Approximate values: calculated results with some random noise added.

Density functional theory with approximate DFT-HSE06 puts the transition level above valence band (-1/-3) for a vacancy–fluorine defect pair (v_Hf–F_O) in hafnon (HfSiO4) at 2.0 eV.
Using approximate DFT-r2SCAN, we find that the transition level above valence band (-3/-4) for a vacancy–tungsten defect pair (v_Hf–W_Hf) in ordered Hf0.5Zr0.5O2 (Pc, monoclinic, an ordered alloy) (remark: W_Hf–v_Hf(-4) may not be converged; W_Hf–v_Hf can rearrange into a lower defect; a level of W_Hf–v_Hf may be missing) is 3.75 eV.
Applied to a hafnium–carbon defect pair (Hf_Si–C_Si) in beta-Si3N4, approximate DFT-r2SCAN gives the transition level above valence band (+1/0) as about -0.18 eV.
Q: What is the approximate DFT-HSE06 transition level above valence band (-1/-2) for a boron–boron defect pair (B_Si–B_Si) in beta-SiC? A: 1.38 eV.
As for a nitrogen–magnesium defect pair (N_O–Mg_Sc) in cubic Sc2O3 (Ia-3, cubic), the transition level above valence band (+3/+2) with approximate DFT-r2SCAN comes out at 0.37 eV.
